| compound | symmetry | method | efficiency of an ideal solar cell 0.5 μm thick by direct absorption [%] |
|---|---|---|---|
| Sr3MnSb2Se6 | P-421m | ML-r²SCAN shifted to the HSE06 gap | 24.0 |
| TiCoP5O16 | Cc | ML-r²SCAN shifted to the HSE06 gap | 5.9 |
| Na2MnN2 | Pnma | ML-r²SCAN shifted to the HSE06 gap | 22.4 |
| Cs3Mg2Br3Cl4 | Immm | ML-r²SCAN+rVV10 shifted to the HSE06 gap | 0.1 |
| Y3BiO6 | Cmc21 | ML-r²SCAN shifted to the HSE06 gap | 4.1 |
| CaLiN | Pnma | ML-r²SCAN shifted to the HSE06 gap | 6.5 |
| Rb3NiF6 | I4/m | ML-r²SCAN+U shifted to the HSE06 gap | 0.5 |
| LiRb2AlF6 | Fm-3m | ML-r²SCAN shifted to the HSE06 gap | 0.0 |
| C20H12Tc2O8 | P-1 | ML-r²SCAN+rVV10 shifted to the HSE06 gap | 3.3 |
| CrRhCl6 | C2 | ML-r²SCAN+U+rVV10 shifted to the HSE06 gap | 1.7 |
| CsNaTiF6 | Pbcm | ML-r²SCAN shifted to the HSE06 gap | 0.0 |
| Ba4ZrSb4 | P-43n | ML-r²SCAN+rVV10 shifted to the HSE06 gap | 31.4 |